# Output of a DFT surrogate for materials that may not exist (not calculations)

| Crystal | Symmetry | Functional | m*_DOS (electrons) [mₑ] |
|---|---|---|---|
| Sm16H28N10O10Be | P-1 | ML-r2SCAN+rVV10 | 2.03 |
| YCdInSe4 | Imma | ML-r²SCAN | 0.108 |
| NdBiAl2O6 | R3 | ML-r²SCAN | 1.06 |
| Zn4Ga2As3I5 | Pmm2 | ML-r²SCAN | 0.170 |